Estimated by a model fitted to DFT

We ran ML-hybrid DFT (HSE06) on palladium diffusing interstitially in disilicon dinitride oxide (Si2N2O) (space group Cmc2_1) (orthorhombic, q=+2) and found that its migration barrier is 0.54 eV.